# Learned estimates of DFT results for known or invented materials

When amorphous Fe44Ti41Hf11Y4 oxynitride with 23% N is calculated with ML-r2SCAN+rVV10 (remark: a learned potential made the glass), the formation energy per atom is -2.5 eV/atom.

When Li on Te's site in YCuTeS [P21/c] (in the growth that favours it most) is calculated with ML-r2SCAN with HSE06 band edges (remark: further charges may be stable), the formation energy with the Fermi level at midgap is 2.2 eV.

When the (100) surface of InTlO3 [C2/m] is calculated with an ML model of the study of adsorption in HSE06 (starting from r2SCAN's structures), the fluorine adsorption energy calculated with the HSE06 hybrid functional is 2.1 eV.

When a Sn7Ga7Ge6(100) slab [Imm2] is calculated with ML-PBEsol, the E_surf is 0.8 J/m2.

We ran ML-r2SCAN on a Ru2NbZr(212) slab [P4/mmm] and found that its E_vac − EF is 3.7 eV.

When AlIn3Ag4Se8 [P1] is calculated with ML-r2SCAN, the hole mass is 0.9 mₑ.

When P6/mmm YSi2(10-11) on P63mc AlN(10-10) is calculated with ML-r2SCAN+rVV10 with HSE06 band edges (remark: this method failed a lab check), the ΦBn is 2.4 eV.

When Ta0.56Nb0.25Ti0.11Sc0.08O2.365 glass is calculated with ML-r2SCAN+rVV10 (remark: a learned potential made the glass), the formation energy per atom is -3.1 eV/atom.

When Lu2Sm4O9 [P-6] is calculated with ML-r2SCAN, the clamped-ion dielectric permittivity ε(∞) is 4.0.

When amorphous Ta41Si39N20 oxide is calculated with ML-r2SCAN+rVV10 (remark: a learned potential made the glass), the formation energy per atom is -2.8 eV/atom.

We ran ML-HSE06 on a learned potential's paths on Ra diffusion via vacancies in Nb2Ra2O7 [Fd-3m] (ion charge: 2, path: the easiest) and found that its migration energy barrier is 1.7 eV.

We ran ML-r2SCAN on the LaPd3/AlGaN2(0001) interface and found that its γ_int is 1.2 J/m2.

When LaAl(BO3)2 [R-3] is calculated with ML-r2SCAN, the r2SCAN-BTE orientationally averaged lattice thermal conductivity at 300 K in the isotopically pure limit is 5 W/m-K.

We ran ML-r2SCAN+rVV10 on PaSrCl6 [R-3] and found that its predicted Eg is 1.2 eV.

We ran ML-r2SCAN+rVV10 with HSE06 band edges on the Pd(111)/Na2O(111) interface and found that its ΦBn is 2.6 eV.

We ran ML-r2SCAN on a Sn5In4Cd6Y5(100) slab [C2] and found that its E_vac − EF is 4.1 eV.